Surrogate-model predictions

Zr$_2$Ni(110) (I4/mcm)/Hf$_2$Ge(112) (I4/mcm) junction
functional: estimated r²SCAN+rVV10
work of separation: 4.22 J/m²

AlNbO$_4$(20$\bar{1}$) (C2/m)/Te(10$\bar{1}$0) (P3$_1$21) junction
functional: estimated r²SCAN+rVV10
work of separation: 0.29 J/m²

Rh(001)–tugarinovite-type MoO$_2$($\bar{1}$01) interface
functional: estimated r²SCAN+rVV10
remark: this method has passed no lab check, and failed one on pairs that react
work of separation: 2.24 J/m²

BaNbO$_3$(100) (Pm$\bar{3}$m)/TiSi$_2$(010) (Cmcm) junction
functional: estimated r²SCAN+rVV10
work of separation: 2.38 J/m²

BaPbO$_3$(121) (Imma)/Ag$_3$PO$_4$(110) (P$\bar{4}$3n) junction
functional: estimated r²SCAN+rVV10
work of separation: 1.23 J/m²

NiSi(011) (Pnma)/LaSF(101) (P4/nmm) junction
functional: estimated r²SCAN+rVV10
remark: this method failed a lab check: work of separation
work of separation: 1.07 J/m²

CoSn$_2$(101) (I4/mcm)/Cu$_2$O(110) (Pn$\bar{3}$m) junction
functional: estimated r²SCAN+rVV10
remark: this method failed a lab check: work of separation
work of separation: 1.49 J/m²

ScTaO$_4$(010) (P2/c)/ZrGeO$_4$(001) (I4$_1$/a) junction
functional: estimated r²SCAN+rVV10
work of separation: 2.34 J/m²